Surrogate-model predictions

## diamond-cubic Ge (Fd-3m), chlorine–sodium defect pair (Cl_i–Na_i)
ML-estimated HSE06 results
remark: shallow levels aren't counted
transition level below conduction band (+1/0): 0.15 eV

## α-Al2O3 (R-3c), Ag on Al's site next to interstitial F
ML-estimated HSE06 results
remark: shallow levels aren't counted
transition level below conduction band (-1/-2): 5.74 eV

## c-BN, beryllium–bromine defect pair (Be_B–Br_N)
ML-estimated HSE06 results
remark: shallow levels aren't counted
transition level below conduction band (+1/-1): 0.38 eV

## β-Ga2O3 (C2/m), Hf on Ga's site next to P on Ga's site
surrogate HSE06 results
remark: shallow levels aren't counted
transition level below conduction band (+3/+1): 0.94 eV

## baddeleyite (O2Zr), fluorine–sodium defect pair (F_O–Na_Zr)
ML-estimated HSE06 results
remark: shallow levels aren't counted
transition level below conduction band (+2/0): 4.73 eV

## quartz (O2Si) (P3_221), native oxygen interstitial neighboring interstitial vanadium
ML-HSE06 results
remark: shallow levels aren't counted
transition level below conduction band (0/-1): 3.18 eV

## HfZrO4 (Pc), Ca on Hf's site next to Mg on Zr's site, an ordered alloy
ML-estimated HSE06 results
remark: shallow levels aren't counted
transition level below conduction band (-2/-4): 3.79 eV

## c-AsB, gallium–cobalt defect pair (Ga_B–Co_i)
ML-predicted HSE06 results
remark: shallow levels aren't counted
transition level below conduction band (+1/0): 0.27 eV